{"compound": "Th2Bi3Ru3", "space_group": "Pmmm", "system": "(1 1 2) surface", "method": "ML-r²SCAN", "surface formation energy [J/m2]": 0.75}
{"compound": "AgRu2O4", "space_group": "Pnma", "method": "ML-r²SCAN", "bulk modulus K [GPa]": 192}
{"compound": "SrYPt2Ga2", "space_group": "P-3m1", "method": "ML-r²SCAN", "E_f [eV atom⁻¹]": -1.05}
{"compound": "GaSb(100)/Nb interface", "method": "ML-r²SCAN", "specific interface energy γi [J/m2]": 0.48}
{"compound": "Cr(100) on top of La2SiO5(010)", "method": "ML-r2SCAN+rVV10 with HSE06 band edges", "remark": "this method failed a lab check", "electron barrier height [eV]": 1.81}
{"compound": "R-3m TlBiS2(0001) on Pnma ThS2(100)", "method": "ML-r2SCAN+rVV10 with HSE06 band edges", "Ev(TlBiS2) - Ev(ThS2) [eV]": 1.87}
{"compound": "PbSnO3/Ba0.5Pb0.5Zr0.75Ge0.25O3 (substrate: SrSnO3(001))", "method": "an ML model of a dielectric-dependent hybrid+SOC", "remark": "this method failed a lab check", "Ev(PbSnO3) - Ev(Ba0.5Pb0.5Zr0.75Ge0.25O3) [eV]": 0.04}
{"compound": "84B2O3·16Li2O glass", "method": "ML-r²SCAN", "remark": "a learned potential made the glass", "εs": 4.43}